# Predictions of a model fitted to DFT for known or invented materials

compound & space group & system & theory & result \\
\hline
Cs2Li8Ti5F30 & Pcca & F migration by the interstitial mechanism, charge: -1, path: the easiest & ML-r2SCAN on a learned potential's paths & migration barrier 0.44 eV \\
Pt(001) on NaCl(110) & - & - & ML-r2SCAN+rVV10 with HSE06 band edges & electron barrier 3.14 eV \\
tetragonal K₅Al₃O₆ & I4̄2d & - & ML-r2SCAN+U and HSE06 & static dielectric constant 8.3 \\
hexagonal Hf (hafnium metal) & P6/mmm & isolated Ta solute atom & ML-r2SCAN & heat of solution from its element 0.69 eV \\
orthorhombic Pd₂Cu₅Al & Pbam & - & ML-r2SCAN & predicted band gap 0.00 eV \\
(101̄)-oriented monoclinic K₃Mg₂TaO₆ surface & C2/m & - & ML-r2SCAN+U & surface energy 0.59 J/m² \\
orthorhombic InPPbCl₆F₂ & Cmm2 & - & ML-r2SCAN & electron effective mass 1.74 electron masses \\
monoclinic CuPO₂ & C2 & - & ML-r2SCAN & static dielectric constant 6.54 \\